Surrogate-model predictions

PbS(100) on top of ZnAl2Te4(100) / ML-estimated r2SCAN+rVV10 / work of interfacial separation 0.2 J m⁻²
NdHg(111) on top of Pd13Te3(111) / ML-estimated r2SCAN+rVV10 / work of interfacial separation 3.51 J m⁻²
ZrGe(001) on top of Ag(110) / ML-estimated r2SCAN+rVV10 / work of interfacial separation 1.96 J m⁻²
Na(100) on top of InGaAs2(100) [zincblende (110)] / ML-estimated r2SCAN+rVV10 (remark: this method failed a lab check: work of separation) / work of interfacial separation 0.87 J m⁻²
IrGe4(10-11) on top of Ti8C5(01-12) / ML-estimated r2SCAN+rVV10 / work of interfacial separation 2.85 J m⁻²
body-centered cubic W(110) on top of YRh2(110) / ML-estimated r2SCAN+rVV10 / work of interfacial separation 4.7 J m⁻²
P63/mmc Be(10-10) on I4/mcm Hf2Si(001) / ML-estimated r2SCAN+rVV10 / work of interfacial separation 3.71 J m⁻²
Pd(110) on top of Ca2PI(0001) / ML-estimated r2SCAN+rVV10 (remark: this method failed a lab check: work of separation) / work of interfacial separation 1.04 J m⁻²
Ir(111) coating on MnP-type PtSi(111) / ML-estimated r2SCAN+rVV10 (remark: this method has passed no lab check, and failed one on pairs that react) / work of separation (WoS) 3.63 J m⁻²
TiSi2(010) (Cmcm) on top of CuGaS2(103) / ML-estimated r2SCAN+rVV10 (remark: this method failed a lab check: work of separation) / work of interfacial separation 1.91 J m⁻²
Cu(110) on top of Cr3C2(101) / ML-estimated r2SCAN+rVV10 / work of interfacial separation 3.27 J m⁻²
Ag2SiS3(10-1) on top of Sr2NBr(0001) / ML-estimated r2SCAN+rVV10 / work of interfacial separation 0.33 J m⁻²
GaSe(0001) (P6_3/mmc) on top of Ge4As2Te7(0001) / ML-estimated r2SCAN+rVV10 / work of interfacial separation 0.23 J m⁻²
Ti5Te4(100) on top of AgScSe2(10-10) / ML-estimated r2SCAN+rVV10 (remark: this method failed a lab check: work of separation) / work of interfacial separation 0.84 J m⁻²
Cu(111) on top of SiC(110) (F-43m) / ML-estimated r2SCAN+rVV10 (remark: this method failed a lab check: work of separation) / work of interfacial separation 2.87 J m⁻²
P21/m HfTe3(001) on P4/mmm FePt(100) / ML-estimated r2SCAN+rVV10 / work of interfacial separation 1.75 J m⁻²
I4/mcm W5Si3(101) on I4/mmm KAgO(101) / ML-estimated r2SCAN+rVV10 (remark: this method failed a lab check: work of separation) / work of interfacial separation 1.89 J m⁻²
Fm-3m Au(111) on Pm-3m SrHg(110) / ML-estimated r2SCAN+rVV10 / work of interfacial separation 2.09 J m⁻²
SrCO3(001) on top of Sb2AsS2(20-1) / ML-estimated r2SCAN+rVV10 / work of interfacial separation 0.35 J m⁻²
Sr3SnO(100) on top of TaSb2(20-1) / ML-estimated r2SCAN+rVV10 / work of interfacial separation 1.62 J m⁻²
YVO4(110) on top of rhombohedral Ga2O3(10-11) / ML-estimated r2SCAN+rVV10 / work of interfacial separation 1.17 J m⁻²
TaMoN(001) on top of LiNbO3(11-20) / ML-estimated r2SCAN+rVV10 (remark: this method failed a lab check: work of separation) / work of interfacial separation 1.89 J m⁻²
Zr9S2(001) on top of Y2Ge2O7(001) / ML-estimated r2SCAN+rVV10 (remark: this method failed a lab check: work of separation) / work of interfacial separation 1.69 J m⁻²
Ti8C5(0001) on top of K3Sb(0001) / ML-estimated r2SCAN+rVV10 (remark: this method failed a lab check: work of separation) / work of interfacial separation 0.73 J m⁻²